All results below come from a machine-learned surrogate that estimates what the named method would give; none is a calculation or measurement. Some random noise has been added.

Within the ML-predicted r2SCAN approximation, the segregation energy (energy change on moving the dopant from inside the semiconductor to its most stable interface site) for an extra Nb atom between lattice sites at the interface that Si(111) forms with Er (remark: an idealized interface) takes the value -1.12 eV.
For Au on Ge(001) with C on a host lattice site at the interface (remark: an idealized interface), ML-predicted r2SCAN gives the segregation energy (dopant energy at the best interface site minus that inside the semiconductor) as -0.3 eV.
In the ML-predicted r2SCAN description of interstitial H at the interface of TiPt8 on Si(110) (remark: an idealized interface), the solute segregation energy (energy with the dopant at its preferred interface site less that with it in the semiconductor) is about -1.23 eV.
Next is a substitutional N atom at the SiGe(001) face beneath a layer of Zr5Ge3 (remark: an idealized interface), where ML-predicted r2SCAN puts the segregation energy (energy change on moving the dopant from inside the semiconductor to its most stable interface site) at -5.2 eV.
If ML-predicted r2SCAN is used for Mn at an interstitial site at an interface site in the Ta2Ni (relaxed from COD 1524530)/Si(001) stack (remark: an idealized interface), the resulting dopant segregation energy is -3.8 eV.
In the ML-predicted r2SCAN description of interstitial F placed at the Nb3Ge-on-Ge(110) interface (remark: an idealized interface), the energy of segregation (dopant at the optimal interface site minus dopant in the semiconductor) is about -0.9 eV.
ML-predicted r2SCAN | S on the Si sublattice at the Li/Si(111) interface (remark: an idealized interface) | dopant segregation energy (best interface site relative to the semiconductor interior, negative if the interface is preferred) | -3.0 eV
Entry for the S interstitial at the Ni2Si (Co2Si type)/Ge(111) interface (remark: an idealized interface): ML-predicted r2SCAN best-site segregation energy (interface minus semiconductor interior) = about -2.3 eV.
We report the ML-predicted r2SCAN bulk-to-interface segregation energy for the Li_i defect sitting between the GdSi2 film and the Ge(111) surface (remark: an idealized interface) as about -0.62 eV.
Based on ML-predicted r2SCAN, the segregation energy (energy change on moving the dopant from inside the semiconductor to its most stable interface site) for the Ga_Si substitutional defect at the interface between TiGe2 and Si(111) (remark: an idealized interface) is estimated at -0.80 eV.
For a single Sc interstitial at the interface between Er5Si3 and SiGe(001) (remark: an idealized interface), the segregation energy (energy change on moving the dopant from inside the semiconductor to its most stable interface site) at the ML-predicted r2SCAN level of theory is -2.69 eV.
Within the ML-predicted r2SCAN approximation, the dopant segregation energy (best interface site relative to the semiconductor interior, negative if the interface is preferred) for substitutional C on the Ge site at the interface of GdSi (FeB type) on Ge(110) (remark: an idealized interface) takes the value -2.2 eV.
In the ML-predicted r2SCAN description of the C interstitial sitting between the Ni3Ge film and the Ge(110) surface (remark: an idealized interface), the bulk-to-interface transfer energy (dopant energy at the best interface site minus that in the semiconductor) is about -2.27 eV.
The predicted segregation energy (energy change on moving the dopant from inside the semiconductor to its most stable interface site) for substitutional S on the Si site at the interface of amorphous La0.8Si0.2O1.6 on Si(001) (remark: an idealized interface; a learned potential made the glass), using ML-predicted r2SCAN, is -2.08 eV.
Checked the ML-predicted r2SCAN bulk-to-interface segregation energy for Ru at an interstitial site at the Ge(001) face beneath a layer of YPt3 (remark: an idealized interface) and got -1.2 eV.
The ML-predicted r2SCAN prediction for the energy of segregation (dopant at the optimal interface site minus dopant in the semiconductor) of the Nb_i defect at the interface between ScGe (CrB type) and SiGe(110) (remark: an idealized interface) is -1.4 eV.
What does ML-predicted r2SCAN give for the interface segregation energy (lowest-energy interface site minus semiconductor bulk site) of a single Mo interstitial where amorphous Dy0.9Si0.1O1.55 meets SiGe(001) (remark: an idealized interface; a learned potential made the glass)? -3.3 eV.
